# Machine-learning estimates for real and hypothetical materials (not calculations)

Q: What does ML-r²SCAN give for Cu2Tl2As3S [C2] (remark: without LO-TO splitting)?
A: The highest zone-center phonon frequency is 294 cm-1.